{"formula": "AlBa18Pt5Rh2Zn8", "sg": "No. 166", "xc": "ML-DFT-r2SCAN", "bulk modulus K [GPa]": 22.4}
{"formula": "O6Ti8Y", "sg": "No. 89", "xc": "ML-DFT-r2SCAN", "estimated VBM–CBM gap [eV]": 0.00}
{"formula": "TiSn2S4", "sg": "Pnma", "case": "(001) surface", "xc": "ML-DFT-r2SCAN", "surface energy σ [J/m2]": 0.15}
{"formula": "tetragonal silver tetrafluoroaurate (112) on cubic indium phosphide (100)", "xc": "ML-r²SCAN+rVV10 with HSE06 band edges", "barrier height for holes going from the film to the substrate [eV]": -1.16}
{"formula": "glassy Ta2O5-ZnO-SnO2-Nb2O5 (molar ratio 50.8:23.4:20.3:5.5)", "xc": "ML-DFT-r2SCAN", "remark": "a learned potential made the glass", "static k value": 18.0}
{"formula": "glassy SiO2-Y2O3-HfO2-Al2O3 (molar ratio 60.6:15.8:18.2:5.5)", "xc": "ML-r²SCAN with HSE06's shift", "remark": "a learned potential made the glass; this method failed a lab check", "estimated Tauc gap [eV]": 6.22}
{"formula": "Ge2Lu6PtSi7", "sg": "No. 6", "xc": "ML-DFT-r2SCAN", "modulus of rigidity (G) [GPa]": 59}
{"formula": "amorphous As2Zr2O9/silicon", "xc": "ML-r²SCAN with hybrid band edges", "remark": "a learned potential made the glass; this method failed a lab check", "CBO (insulator relative to the semiconductor) [eV]": 1.39}
{"formula": "HgRb2S4Si", "sg": "No. 31", "case": "substitutional Sc impurity at the Hg site, at the allowed chemical potentials that minimize its formation energy", "xc": "ML-r²SCAN with HSE06 band edges", "remark": "further charges may be stable", "defect formation energy with E_F halfway between the VBM and CBM [eV]": 0.51}
{"formula": "SSiTe5Th2Zn4", "sg": "No. 14", "xc": "ML-DFT-r2SCAN", "bulk modulus K [GPa]": 53}
{"formula": "(110) CaGe2Sr surface", "sg": "No. 26", "xc": "ML-DFT-r2SCAN", "surface energy σ [J/m2]": 0.70}
{"formula": "Bi3O2S3", "sg": "No. 139", "case": "nitrogen incorporated on the oxygen sublattice (N_O), at the chemical potential limit most favorable to the defect", "xc": "ML-r²SCAN+rVV10 with HSE06 band edges", "remark": "further charges may be stable", "defect formation energy with E_F halfway between the VBM and CBM [eV]": 2.73}